Machine-learning estimates for known or invented materials (not calculations).

We ran ML-r²SCAN on SrLaGa4 (Immm) and found that its plasma frequency is 2.92 eV.
When BaTe₂(101) (I4/mcm) on a CrSi₂(101̄0) (P6₂22) substrate is calculated with ML-r2SCAN+rVV10 (remark: this method failed a lab check), the work of separation is 1.71 J/m².